Surrogate-model predictions

surrogate r²SCAN+rVV10 run on monoclinic Pd7Se2(10-1) on top of ZrSi2-type hafnium digermanide (010) finished: work of separation = 3.17 J m⁻²
surrogate r²SCAN+rVV10 run on P-31m Ta2N(0001) on Pa-3 PdSb2(100) finished: work of separation = 3.06 J m⁻²
surrogate r²SCAN+rVV10 run on hexagonal Zr5Al3C(0001) on top of rhombohedral antimony(0001) finished: work of separation = 1.83 J m⁻²
surrogate r²SCAN+rVV10 run on tetragonal cadmium tin arsenide (100) on top of zinc-blende zinc telluride (100) finished: work of separation = 0.64 J m⁻²
surrogate r²SCAN+rVV10 run on Pa-3 PdSb2(110) on Pnma Rb2ZnCl4(010) (remark: this method failed a lab check: work of separation) finished: work of separation = 0.38 J m⁻²
surrogate r²SCAN+rVV10 run on hexagonal Hf5Ge3(10-10) on top of cubic cobalt aluminate (110) (remark: this method failed a lab check: work of separation) finished: work of separation = 2.89 J m⁻²
surrogate r²SCAN+rVV10 run on tetragonal zirconium dihydride (101) on top of monoclinic tantalum trisulfide (10-1) finished: work of separation = 1.07 J m⁻²
surrogate r²SCAN+rVV10 run on hexagonal PtSn(10-10) on top of orthorhombic Bi2GeO5(110) (remark: this method failed a lab check: work of separation) finished: work of separation = 1.29 J m⁻²